Estimates, from a fitted model

OK so Si2PNi2C [I4/mmm] has an ML-estimated specific resistance of 101 μΩ cm. Recall: the ML-estimated specific resistance of Y0.9Lu0.1B6 is 36 μΩ cm.